ML estimates for known or invented materials (not simulated directly).

Calculations on 52SnO2–48HfO2 glass (mol%) with ML-r²SCAN+rVV10 (remark: a learned potential made the glass) yield a mass density ρm of 7.92 g/cm³.
Calculations on non-crystalline Co48Ni20La13W19 with ML-r2SCAN (remark: a learned potential made the glass) yield a mass density ρm of 10.44 g/cm³.
Calculations on amorphous Te51Bi30Mn19 oxide with ML-r²SCAN+rVV10 (remark: a learned potential made the glass) yield a mass density ρm of 6.29 g/cm³.
With ML-r²SCAN+rVV10, we obtain for 57HfO2–43ZnO glass (mol%) (remark: a learned potential made the glass) a mass density ρm of 8.22 g/cm³.
With ML-r²SCAN+rVV10, we obtain for amorphous Al89Si6Ta5 oxide (remark: a learned potential made the glass) a mass density ρm of 3.52 g/cm³.
Calculations on 88Ga2O3–12In2O3 glass (mol%) with ML-r²SCAN+rVV10 (remark: a learned potential made the glass) yield a mass density ρm of 5.48 g/cm³.
With ML-r2SCAN, we obtain for non-crystalline Co51W29B20 (remark: a learned potential made the glass) a mass density ρm of 12.75 g/cm³.
Calculations on Ge49In20S31 glass with ML-r²SCAN+rVV10 (remark: a learned potential made the glass) yield a mass density ρm of 4.82 g/cm³.
Calculations on 80.2SnO2–10.2In2O3–6.8HfO2–2.8Ga2O3 glass (mol%) with ML-r²SCAN+rVV10 (remark: a learned potential made the glass) yield a mass density ρm of 6.77 g/cm³.
With ML-r²SCAN+rVV10, we obtain for Ge30Ga10Te43S17 glass (remark: a learned potential made the glass) a mass density ρm of 4.92 g/cm³.
Calculations on 60.2SiO2–10.2B2O3–10.2Al2O3–19.3TiO2 glass (mol%) with ML-r²SCAN+rVV10 (remark: a learned potential made the glass) yield a mass density ρm of 2.43 g/cm³.
With ML-r²SCAN+rVV10, we obtain for Si0.64Mg0.36O0.447N0.795 glass (remark: a learned potential made the glass) a mass density ρm of 2.91 g/cm³.
With ML-r²SCAN+rVV10, we obtain for 20.5La2O3–34.9SiO2–24.1HfO2–20.5SrO glass (mol%) (remark: a learned potential made the glass) a mass density ρm of 5.58 g/cm³.
Calculations on amorphous Si81B11Zr8 oxynitride with 77% N with ML-r²SCAN+rVV10 (remark: a learned potential made the glass) yield a mass density ρm of 3.11 g/cm³.
Calculations on amorphous Hf71W29 oxide with ML-r²SCAN+rVV10 (remark: a learned potential made the glass) yield a mass density ρm of 7.99 g/cm³.
Calculations on amorphous In26Sb19Te30Se25 with ML-r²SCAN+rVV10 (remark: a learned potential made the glass) yield a mass density ρm of 5.70 g/cm³.